Output of a DFT surrogate for known or invented materials.

Ga₀.₂₅Al₀.₇₅Sb/In₀.₂₅Al₀.₇₅As₀.₃₇₅Sb₀.₆₂₅ heterojunction on a (001) CdSe₀.₈₇₅Te₀.₁₂₅ substrate
functional: ML-HSE06 + SOC
remark: this method failed a lab check
VBM of Al₀.₇₅Ga₀.₂₅Sb relative to In₀.₂₅Al₀.₇₅As₀.₃₇₅Sb₀.₆₂₅: 0.17 eV